Machine-learning estimates for known or invented materials (not first-principles results)

[ML-r2SCAN+rVV10 with HSE06 band edges] W(110) on MgO(001) (rock salt structure): n-type barrier height = 3.3 eV
[ML-r2SCAN+rVV10 with HSE06 band edges] rock salt-type KCl(110)/Os(0001) interface: n-type barrier height = 2.9 eV
[ML-r2SCAN+rVV10 with HSE06 band edges] monazite-type LaPO4(010)/Ce(001) interface: n-type barrier height = 2.2 eV
[ML-r2SCAN+rVV10 with HSE06 band edges] A-type sesquioxide-type La2O3(0001)/W(110) interface: n-type barrier height = 1.4 eV
[ML-r2SCAN+rVV10 with HSE06 band edges] rock salt-type KCl(110)/Ni(001) interface: n-type barrier height = 2.3 eV
[ML-r2SCAN+rVV10 with HSE06 band edges] Tl(0001) on HfSiO4(101) (zircon structure): n-type barrier height = 3.3 eV
[ML-r2SCAN+rVV10 with HSE06 band edges] SiC(110) (zinc blende type)/Cr(110) interface: n-type barrier height = 0.5 eV
[ML-r2SCAN+rVV10 with HSE06 band edges] cubic perovskite-type KTaO3(110)/Bi(0001) interface: n-type barrier height = -0.2 eV
[ML-r2SCAN+rVV10 with HSE06 band edges] Sr-terminated orthorhombic perovskite-type SrHfO3(010)/Ir(001) interface: n-type barrier height = 2.6 eV
[ML-r2SCAN+rVV10 with HSE06 band edges] Mg(0001) on ZnO(11−20) (wurtzite structure): n-type barrier height = -0.3 eV
[ML-r2SCAN+rVV10 with HSE06 band edges] matlockite-type LaOCl(001)/Tl(0001) interface: n-type barrier height = 1.2 eV
[ML-r2SCAN+rVV10 with HSE06 band edges] orthorhombic perovskite-type YAlO3(100)/Mo(110) interface: n-type barrier height = 2.9 eV
[ML-r2SCAN+rVV10 with HSE06 band edges] litharge-type PbO(001)/Tl(0001) interface: n-type barrier height = 0.6 eV
[ML-r2SCAN+rVV10 with HSE06 band edges] Ni(001) on Na2O(111) (antifluorite structure): n-type barrier height = 2.5 eV
[ML-r2SCAN+rVV10 with HSE06 band edges] berlinite-type GaPO4(01−12)/Pt3Sn(111) interface: n-type barrier height = 2.9 eV
[ML-r2SCAN+rVV10 with HSE06 band edges] Sn(100) on NaCl(110) (rock salt structure): n-type barrier height = 3.0 eV
[ML-r2SCAN+rVV10 with HSE06 band edges] rock salt-type KBr(110)/CuZn(110) interface: n-type barrier height = 2.6 eV
[ML-r2SCAN+rVV10 with HSE06 band edges] wolframite-type MgWO4(010)/Al(001) interface: n-type barrier height = 0.4 eV
[ML-r2SCAN+rVV10 with HSE06 band edges] thortveitite-type Sc2Si2O7(111)/Ta(110) interface: n-type barrier height = 1.8 eV
[ML-r2SCAN+rVV10 with HSE06 band edges] ilmenite-type ZnTiO3(10−14)/Os(0001) interface: n-type barrier height = 1.6 eV
[ML-r2SCAN+rVV10 with HSE06 band edges] rhombohedral trifluoride-type AlF3(10−10)/AgMg(110) interface: n-type barrier height = 2.3 eV
[ML-r2SCAN+rVV10 with HSE06 band edges] orthorhombic perovskite-type CaZrO3(001)/Sc(0001) interface: n-type barrier height = 0.7 eV
[ML-r2SCAN+rVV10 with HSE06 band edges] CuAu(101) on La2SiO5(100) (X1 oxyorthosilicate structure): n-type barrier height = 3.2 eV
[ML-r2SCAN+rVV10 with HSE06 band edges] orthorhombic perovskite-type SrSnO3(001)/CuPd(110) interface: n-type barrier height = 0.7 eV